Approximate values: calculated results with some random noise added.

Within approximate r2SCAN+rVV10 with HSE06 band edges, the conduction band step from BiAlO3 to CaTiO3 for CaTiO3(100)/BiAlO3(11-20) comes to -0.45 eV.
When cubic CdSe(111)A/Al4C3(0001) is treated with approximate r2SCAN+rVV10 with HSE06 band edges, the conduction band step from Al4C3 to CdSe is about -1.44 eV.
Our approximate r2SCAN+rVV10 with HSE06 band edges estimate of the conduction band step from MoO3 to P for P(010)/MoO3(100) is about 0.24 eV.
Checked the approximate r2SCAN+rVV10 with HSE06 band edges conduction band step from SrTa2O6 to CuAlS2 for CuAlS2(101)/SrTa2O6(100) and got 1.97 eV.
For Pnma Zr3N4(100) on P21/m TiS3(101), the conduction band step from TiS3 to Zr3N4 expected from approximate r2SCAN+rVV10 with HSE06 band edges is -0.4 eV.
The approximate r2SCAN+rVV10 with HSE06 band edges functional places the conduction band step from Bi2Se3O10 to PrN for PrN(100)/Bi2Se3O10(100) (remark: 4f levels left out) at about -0.52 eV.
With the approximate r2SCAN+rVV10 with HSE06 band edges functional, the conduction band step from PbTiO3 to RbNdSe2 for RbNdSe2(10-14)/tetragonal PbTiO3(100) (remark: 4f levels left out) works out to about 1.8 eV.
Based on approximate r2SCAN+rVV10 with HSE06 band edges, the conduction band step from K2Te to BiFeO3 for R3c BiFeO3(11-20) on Fm-3m K2Te(110) is estimated at -0.40 eV.
With approximate r2SCAN+rVV10 with HSE06 band edges, the conduction band step from ScAuSn to Ag2SiS3 for Ag2SiS3(001)/ScAuSn(100) is about 0.3 eV.
